Surrogate-model predictions

Formula & Symmetry & System & Method & Remark & Result \\
\hline
HfO2 & Pca21 & C on O's site next to Re on Hf's site & ML-predicted HSE06 & shallow levels aren't counted & (8+/7+) defect level above the top of the valence band 1.43 eV \\
4H-silicon carbide & - & Mg at the Si position neighboring Ga at the C position (MgSi–GaC) & ML-estimated HSE06 & shallow levels aren't counted & acceptor ionization energy (0/-) 1.38 eV \\
wurtzite GaN & P63mc & C on N's site next to K on Ga's site & ML-HSE06 & - & pairing energy (C$_\text{N}$[-] + K$_\text{Ga}$[-] -> (C$_\text{N}$-K$_\text{Ga}$)[2-], > 0 is attractive) 0.2 eV \\
α-aluminum oxide & No. 167 & Sn at the Al position neighboring C at the O position (SnAl–CO) & surrogate HSE06 & - & pairing energy (C$_\text{O}$[6+] + Sn$_\text{Al}$[+] -> (C$_\text{O}$-Sn$_\text{Al}$)[7+], > 0 is attractive) -3.04 eV \\
zirconium dioxide (ZrO$_2$) & No. 137 & diffusion of the In$_\text{Zr}$-V$_\text{Zr}$ complex, tetragonal, charge state -5 & ML-predicted r²SCAN & - & migration barrier 2.68 eV \\